Estimates from a network trained on simulations for real and hypothetical materials.

We ran ML-r²SCAN+rVV10 with HSE06 band edges on Cmcm ZrSi2(010) on C2/m In2Si2O7(110) (remark: this method failed a lab check) and found that its electron barrier is 0.4 eV.

We ran ML-r²SCAN+rVV10 with HSE06 band edges on BiOF(001) covered by HoS(100) (remark: this method failed a lab check; 4f levels left out) and found that its electron barrier is 0.0 eV.

We ran ML-r²SCAN+rVV10 with HSE06 band edges on P4/mmm TiAl(101) on Pnma GeS(100) (remark: this method failed a lab check) and found that its electron barrier is 0.7 eV.

We ran ML-r²SCAN+rVV10 with HSE06 band edges on ZnGa2O4(100) covered by Y3Ge4(001), coincidence cell 2 (remark: this method failed a lab check) and found that its electron barrier is 0.5 eV.

When rhombohedral Al2O3(0001) covered by AlB2-type YSi2(10-10) is calculated with ML-r²SCAN+rVV10 with HSE06 band edges (remark: this method failed a lab check), the electron barrier is 4.6 eV.

We ran ML-r²SCAN+rVV10 with HSE06 band edges on hexagonal CdSe(11-20) covered by HgIn(01-12) (remark: this method failed a lab check) and found that its electron barrier is 0.0 eV.

We ran ML-r²SCAN+rVV10 with HSE06 band edges on SiC2N4(100) covered by Pd3B(110) (remark: this method failed a lab check) and found that its electron barrier is 3.5 eV.

When Li3NbO4(100) covered by YMg(100) is calculated with ML-r²SCAN+rVV10 with HSE06 band edges (remark: this method failed a lab check), the electron barrier is 0.6 eV.

When R-3m PtCoO2(0001) on R-3m CuAlO2(11-20) is calculated with ML-r²SCAN+rVV10 with HSE06 band edges (remark: this method failed a lab check), the electron barrier is 1.9 eV.

We ran ML-r²SCAN+rVV10 with HSE06 band edges on SrCN2(01-12) covered by WN(10-10) (remark: this method failed a lab check) and found that its electron barrier is 2.4 eV.

When AlAs(110) covered by TiN(100) is calculated with ML-r²SCAN+rVV10 with HSE06 band edges (remark: this method failed a lab check), the electron barrier is 0.9 eV.

When P-6m2 MoC(10-11) on P-421m BaSe3(101) is calculated with ML-r²SCAN+rVV10 with HSE06 band edges (remark: this method failed a lab check), the electron barrier is 0.9 eV.

When hexagonal GaN(11-20) covered by Mo(100) is calculated with ML-r²SCAN+rVV10 with HSE06 band edges (remark: this method failed a lab check), the electron barrier is 1.0 eV.

When P6/mmm YSi2(10-11) on P63/mmc BaNiO3(11-20) is calculated with ML-r²SCAN+rVV10 with HSE06 band edges (remark: this method failed a lab check), the electron barrier is 0.5 eV.

We ran ML-r²SCAN+rVV10 with HSE06 band edges on monoclinic HfZrO4(001) [ferroelectric hafnia (100)] covered by CuAl(001) (remark: this method failed a lab check) and found that its electron barrier is 1.1 eV.

When B6As(01-12) covered by SrMg(110) is calculated with ML-r²SCAN+rVV10 with HSE06 band edges (remark: this method failed a lab check), the electron barrier is 1.2 eV.

When Cu3PSe4(010) covered by Ni3Sn4(100) is calculated with ML-r²SCAN+rVV10 with HSE06 band edges (remark: this method failed a lab check), the electron barrier is 0.5 eV.

We ran ML-r²SCAN+rVV10 with HSE06 band edges on trigonal GeO2(10-10) covered by NiSi2(111) (remark: this method failed a lab check) and found that its electron barrier is 1.5 eV.

We ran ML-r²SCAN+rVV10 with HSE06 band edges on Pm-3n Nb3Au(100) on P-4m2 InGaSb2(001) [zincblende (100)] (remark: this method failed a lab check) and found that its electron barrier is 0.1 eV.

We ran ML-r²SCAN+rVV10 with HSE06 band edges on BiAlO3(11-20) covered by Sb(0001) (remark: this method failed a lab check) and found that its electron barrier is 0.8 eV.

We ran ML-r²SCAN+rVV10 with HSE06 band edges on As2Te3(001) covered by Tb(10-10) (remark: this method failed a lab check; 4f levels left out) and found that its electron barrier is 0.1 eV.

We ran ML-r²SCAN+rVV10 with HSE06 band edges on LiNbO2(0001) covered by Ta(100) (remark: this method failed a lab check) and found that its electron barrier is 1.7 eV.

When B6As(0001) covered by Ag(111) is calculated with ML-r²SCAN+rVV10 with HSE06 band edges (remark: this method failed a lab check), the electron barrier is 1.6 eV.

We ran ML-r²SCAN+rVV10 with HSE06 band edges on P6/mmm VB2(10-11) on I4/mmm Ca4Bi2O(001) (remark: this method failed a lab check) and found that its electron barrier is 0.7 eV.